# Surrogate-model predictions for materials that may not exist

C$_{10}$H$_{10}$Cl$_{2}$N$_{6}$O$_{6}$ in Pmc2$_{1}$, orthorhombic
functional: ML-r2SCAN+rVV10
energy spacing of the two uppermost valence bands: 0.001 eV

AlSb(100) (F$\bar{4}$3m) with a TiNiSn(110) (F$\bar{4}$3m) overlayer, coincidence cell 2
functional: ML-r2SCAN+rVV10 with HSE06 band edges
E$_{c}$(film) - E$_{c}$(substrate): -0.74 eV

glassy Si$_{0.87}$Y$_{0.08}$Al$_{0.05}$O$_{1.029}$N$_{0.604}$
functional: ML-r2SCAN+rVV10
remark: a learned potential made the glass
mean coordination of the cations: 4.17

ThMn$_{2}$V$_{4}$Cu$_{2}$Ge$_{4}$ in I4/mmm, tetragonal
functional: ML-r²SCAN
interband contribution to ε$_{2}$ at 0.5 eV: 46

Ir(111)/α-silicon nitride-structured Si$_{3}$N$_{4}$(10$\bar{1}$0) stack
functional: ML-r2SCAN+rVV10
remark: this method failed a lab check
contact angle: 100 °

Y3HfAg20Pd14 in Cm
functional: ML-r²SCAN
T$_{Debye}$: 244 K

Ca$_{9}$LaInSb$_{5}$ in P3, trigonal
functional: ML-r²SCAN
bulk modulus B: 39 GPa

ordered Mg$_{0.5}$Cd$_{0.5}$S in Pmn2$_{1}$, orthorhombic
functional: ML-r2SCAN + spin-orbit coupling
E$_{g}$ (r2SCAN+SOC): 2.59 eV

Pt$_{2}$NiN in P4/mmm, tetragonal
functional: ML-r²SCAN
ν: 0.374

Sc$_{4}$Pt$_{5}$Sn in P4/mmm, tetragonal
functional: ML-r²SCAN
maximum Drude plasma frequency: 6.11 eV

Ba$_{7}$Tl$_{2}$SiBi$_{2}$O$_{15}$ in P$\bar{1}$, triclinic
functional: ML-HSE
estimated minimum direct band gap with spin-orbit coupling: 2.76 eV

Co$_{3}$OF$_{11}$ in P1, triclinic
functional: ML-r2SCAN+U+rVV10 shifted to the HSE06 gap
589 nm birefringence: 0.39